formula & functional & remark & result \\
\hline
interface of Fe0.84375Sn0.15625 with Ge (substrate: Ge(001)) & ML-HSE06 + SOC & this method failed a lab check & VBM of Fe0.84375Sn0.15625 relative to Ge -0.50 eV \\
interface of In0.5625Ga0.4375As0.125P0.875 with In0.5Al0.125Ga0.375As (substrate: InP(110)) & ML-HSE06 + SOC & this method failed a lab check & VBM of In0.5625Ga0.4375As0.125P0.875 relative to In0.5Al0.125Ga0.375As -0.20 eV \\
interface of In0.375Al0.3125Ga0.3125Sb with AlSb (substrate: In0.5625Al0.4375Sb(001)) & ML-HSE06 + SOC & this method failed a lab check & VBM of In0.375Al0.3125Ga0.3125Sb relative to AlSb 0.24 eV \\
Zn0.4375Cd0.5625Se/InP on InP(001) & ML-HSE06 + SOC & this method failed a lab check & VBM of Zn0.4375Cd0.5625Se relative to InP -0.35 eV \\
interface of InAlAs (In fraction 0.8125) with In0.8125Al0.1875As0.75P0.25 (substrate: In0.3125Ga0.6875As(110)) & ML-HSE06 + SOC & this method failed a lab check & VBM of In0.8125Al0.1875As relative to In0.8125Al0.1875As0.75P0.25 0.14 eV \\
InAs/In0.5Al0.5As on AlAs(001) & ML-HSE06 + SOC & this method failed a lab check & VBM of InAs relative to In0.5Al0.5As 0.44 eV \\
interface of GaAs with In0.5Al0.3125Ga0.1875P (substrate: GaAs(001)) & ML-HSE06 + SOC & this method failed a lab check & VBM of GaAs relative to In0.5Al0.3125Ga0.1875P 0.65 eV \\
interface of Cd0.4375Mg0.5625S0.5Se0.5 with Ge (substrate: Si0.75Ge0.25(110)) & ML-HSE06 + SOC & this method failed a lab check & VBM of Cd0.4375Mg0.5625S0.5Se0.5 relative to Ge -2.08 eV \\